Properties predicted by machine learning for possibly hypothetical materials (not calculations):

[ML-r2SCAN] Sr2ZrAl2GeB2O12 [P-1]: high-frequency relative permittivity = 3.19
[ML-r2SCAN] Ca2Ru2O7 [#4]: ε∞ (r2SCAN) = 9.4
[ML-HSE06, on the structure from r2SCAN+U] NaCrSeF6 [P321]: high-frequency relative permittivity = 2.28
[ML-HSE06] Ag2YAlO4 [#164]: high-frequency relative permittivity = 4.48
[ML-HSE06] Sr2La2CoMo2O12 [#148]: high-frequency relative permittivity = 4.88
[ML-r2SCAN+U and PBEsol+U] ordered Ba0.25Sr0.75CoO3 [#1]: high-frequency relative permittivity = 6.92
[ML-r2SCAN] Mg3Pd3Br12ClF3 [#62]: high-frequency relative permittivity = 6.41
[ML-HSE06] FeIn2Se3S [Cc]: high-frequency relative permittivity = 6.35
[ML-r2SCAN] Al3As3N8 [#212]: ε∞ (r2SCAN) = 5.81
[ML-r2SCAN+U and HSE06] SnCrAsO6 [C2]: high-frequency relative permittivity = 4.36
[ML-r2SCAN] Ta9O21(AsO4) [#5]: ε∞ (r2SCAN) = 4.66
[ML-r2SCAN] calcium orthogermanate [#63]: high-frequency relative permittivity = 3.19
[ML-r2SCAN] Ag9Ge2O8(NO3) [#1]: ε∞ (r2SCAN) = 5.53
[ML-r2SCAN] rubidium indium diselenide [#122]: ε∞ (r2SCAN) = 4.83
[ML-PBE0] Rb2MgHfO4 [#82]: high-frequency relative permittivity = 2.66
[ML-r2SCAN and HSE06] BaAl2Ga4Sb2O15 [I4/m]: high-frequency relative permittivity = 3.42
[ML-r2SCAN+U and HSE06] RuS3O9 [#9]: high-frequency relative permittivity = 3.02
[ML-r2SCAN] K4ZnS3 [Cc]: high-frequency relative permittivity = 3.33
[ML-r2SCAN] HgFeO2 [#12]: ε∞ (r2SCAN) = 8.7
[ML-r2SCAN] TaBiO4 [C2/m]: ε∞ (r2SCAN) = 5.12
[ML-r2SCAN] SrTiSi2O7 [#63]: high-frequency relative permittivity = 3.04
[ML-r2SCAN and PBEsol+U] La3GdIr4S16 [P21/c]: high-frequency relative permittivity = 11.9
[ML-HSE06] Mg2Al6O11 [#58]: high-frequency relative permittivity = 2.79
[ML-HSE06] NbCo2Sb3P4O20 [#70]: high-frequency relative permittivity = 3.57
[ML-r2SCAN+U and HSE06] Sr2Si2S7 [#2]: high-frequency relative permittivity = 4.54
[ML-PBE0] BiZrSbO6 [#14]: high-frequency relative permittivity = 4.51
[ML-r2SCAN and r2SCAN+rVV10] Sn8Ge5Te6SeO7 [#33]: high-frequency relative permittivity = 11.9
[ML-r2SCAN] ordered K0.4Rb0.6MgPO4 [#147]: high-frequency relative permittivity = 2.33
[ML-r2SCAN and r2SCAN+rVV10] Au2SnF8 [#2]: high-frequency relative permittivity = 3.12
[ML-r2SCAN] K3Tl3SrI8 [#166]: ε∞ (r2SCAN) = 3.50
[ML-r2SCAN] MnRh2O4 [#227]: ε∞ (r2SCAN) = 7.25
[ML-r2SCAN] GaSi2C2N [#36]: ε∞ (r2SCAN) = 6.14